Estimates, from a fitted model

# ML-estimated band gap [eV]; ML-estimated incompressibility [GPa]
Be0.15Zn0.85O 3.71 149
Tb3FeGa0.99In0.01Se7 1.09 59
CaScNaS$_3$ 3.23 57
Sr$_5$Nb$_2$V$_2$Fe$_2$O$_{17}$ 1.28 155
Sn$_{0.46}$Ge$_{0.54}$Se 0.95 37.0
Ca$_2$InBiTe$_5$ 1.04 33.3
BaAlGaTe4 1.65 24.4
orthorhombic ScAgZr$_{0.96}$Ti$_{0.04}$S$_4$ (Imma) 1.52 76
Cs$_2$AgCl$_2$I 3.74 15.7
RbMn(SO$_3$)$_2$ 5.09 34.5
LiSc(SO3)2 5.76 39.3
BaPrCu$_{0.99}$Ag$_{0.01}$S$_3$ 2.18 55
Cu$_2$CdGeS$_{3.6}$Se$_{0.4}$ 1.90 76
Cs$_6$Zr$_3$Se$_2$Cl$_{26}$ 3.54 11.3
RbCeAgS$_3$ 1.84 33.7
Co0.75Au0.25In5Te8 0.70 29.5